ML estimates for real and hypothetical materials (not first-principles results):

Calculations on ZrGa₂Sn (P-62m, No. 189) with ML-r2SCAN yield a density ρ of 7.31 g/cc.
Calculations on KInW2O8 (P2/c) with ML-HSE06 yield a density ρ of 6.53 g/cc.
Calculations on Sc₃Ga (P6₃/mmc, No. 194) with ML-r2SCAN yield a density ρ of 3.98 g/cc.
Calculations on Ba₂GeTe (Cmcm, No. 63) with ML-r²SCAN+rVV10 yield a density ρ of 5.13 g/cc.
Calculations on SrMo3Zn3 (P63/m) with ML-r2SCAN yield a density ρ of 7.40 g/cc.
Calculations on LiLaMo₂O₈ (P1, No. 1) with ML-HSE06 yield a density ρ of 4.69 g/cc.
Calculations on SrCaMg₂F₈ (I-4, No. 82) with ML-HSE06+D3 yield a density ρ of 3.42 g/cc.
With ML-r²SCAN+rVV10, we obtain for Y₂TiO₅ (C2/c, No. 15) a density ρ of 4.81 g/cc.
With ML-r2SCAN, we obtain for BaRu₃P₈ (Cmcm, No. 63) a density ρ of 5.66 g/cc.
With ML-r2SCAN, we obtain for Sc₁₀TiAg₃ (I-4m2, No. 119) a density ρ of 4.36 g/cc.
Calculations on TiCu₅Ga₂ (P4/mmm, No. 123) with ML-r2SCAN yield a density ρ of 8.18 g/cc.
Calculations on La₆PdFe₅ (Cmmm, No. 65) with ML-r2SCAN yield a density ρ of 6.92 g/cc.
Calculations on Ca₃ZnHfSi₃O₁₂ (C2, No. 5) with ML-r2SCAN yield a density ρ of 4.38 g/cc.
Calculations on NH4Cd2Cl5 (Pnma) with ML-r2SCAN yield a density ρ of 3.23 g/cc.
With ML-r2SCAN, we obtain for MgHfMoIr (F-43m) a density ρ of 12.4 g/cc.
Calculations on Rb₄PbO₃ (Pbca, No. 61) with ML-r²SCAN+rVV10 yield a density ρ of 4.98 g/cc.